ML estimates for materials that may not exist:

ML-r2SCAN meta-GGA run on Ag3Pd5 (Pmm2) finished: interband ε2 (5 eV) = 4.93
ML-r2SCAN meta-GGA run on In3SbP2 (P-3m1) finished: interband ε2 (5 eV) = 7.78
ML-r2SCAN meta-GGA run on copper chromium sulfide (Cu₄CrS₄) (No. 121) finished: interband ε2 (5 eV) = 4.69
ML-r2SCAN meta-GGA run on intermetallic CaTl₃SnPd₆ (No. 14) finished: interband ε2 (5 eV) = 5.82
ML-r2SCAN meta-GGA run on CsCl-type RuYb finished: interband ε2 (5 eV) = 7.44
ML-r2SCAN meta-GGA run on intermetallic Zr₃Pt₂ (No. 123) finished: interband ε2 (5 eV) = 12.1
ML-r2SCAN meta-GGA run on UCs₂Te₃O₁₂ (No. 166) finished: interband ε2 (5 eV) = 1.85
ML-r2SCAN meta-GGA run on intermetallic Cu₂PdAl₃ (No. 123) finished: interband ε2 (5 eV) = 6.25
ML-r2SCAN meta-GGA run on intermetallic Zr₂TiNi₅ (No. 55) finished: interband ε2 (5 eV) = 10.2
ML-r2SCAN meta-GGA run on YCoIn3 (I4mm) finished: interband ε2 (5 eV) = 7.43
ML-r²SCAN+rVV10 run on intermetallic Ba₆Pd₂Au (No. 6) finished: interband ε2 (5 eV) = 3.12
ML-r2SCAN meta-GGA run on CaGa3Al3 (P21/m) finished: interband ε2 (5 eV) = 4.07
ML-r2SCAN meta-GGA run on intermetallic Ba₂Ir₃PtGa₄ (No. 115) finished: interband ε2 (5 eV) = 5.09
ML-r2SCAN meta-GGA run on Mn₂HfSN (No. 123) finished: interband ε2 (5 eV) = 7.56
ML-r2SCAN meta-GGA run on intermetallic Ti₂Zn₃GaCo (No. 148) finished: interband ε2 (5 eV) = 10.5
ML-r2SCAN meta-GGA run on CeCrOTe2 (C2/m) finished: interband ε2 (5 eV) = 7.87
ML-r2SCAN meta-GGA run on intermetallic Cu₂Al (No. 139) finished: interband ε2 (5 eV) = 6.80
ML-r2SCAN meta-GGA run on intermetallic CeCuZn (No. 62) finished: interband ε2 (5 eV) = 6.59
ML-r2SCAN meta-GGA run on Ca3Pt2As3 (Cmcm) finished: interband ε2 (5 eV) = 7.09
ML-r2SCAN meta-GGA run on intermetallic Ca₂Cu₂Co₃ (No. 12) finished: interband ε2 (5 eV) = 4.44
ML-r²SCAN+rVV10 run on strontium molybdenum telluride (SrMo₆Te₈) (No. 148) finished: interband ε2 (5 eV) = 11.5
ML-r2SCAN meta-GGA run on strontium platinum silicide (SrPt₂Si₃) (No. 63) finished: interband ε2 (5 eV) = 8.10
ML-r²SCAN+rVV10 run on Cd₂Eu₅As₅F (No. 63) finished: interband ε2 (5 eV) = 8.46
ML-r2SCAN meta-GGA run on radium lanthanum platinum oxide (Ra₂LaPtO₆) (No. 150) finished: interband ε2 (5 eV) = 3.67
ML-r2SCAN meta-GGA run on intermetallic La₈Rh₃Ir₂ (No. 10) finished: interband ε2 (5 eV) = 7.25
ML-r2SCAN meta-GGA run on Ba2Rh4InSb3 (P3m1) finished: interband ε2 (5 eV) = 6.33
ML-r2SCAN meta-GGA run on Sn3Cu2Al7 (R-3m) finished: interband ε2 (5 eV) = 3.14
ML-r2SCAN meta-GGA run on intermetallic MnPt₈ (No. 139) finished: interband ε2 (5 eV) = 5.27
ML-r2SCAN meta-GGA run on Pt₆Pd₁₂Ag₃La₅Ca₁₀ (No. 164) finished: interband ε2 (5 eV) = 5.98
ML-r2SCAN meta-GGA run on yttrium magnesium aluminum germanide (YMgAlGe₂) (No. 156) finished: interband ε2 (5 eV) = 10.2
ML-r2SCAN meta-GGA run on intermetallic Ca₂Sn₃Pd₁₅ (No. 63) finished: interband ε2 (5 eV) = 5.68
ML-r2SCAN meta-GGA run on ScSi4Pd (F-43m) finished: interband ε2 (5 eV) = 10.2